Within ML-r²SCAN, a dilute Mn solute in cubic chromium metal (Im$\bar{3}$m, cubic) is found to have a heat of solution from its element of 0.26 eV.
A dilute Ge solute in Sn (I41/amd) was studied in ML-r²SCAN, where its heat of solution from its element equals 0.47 eV.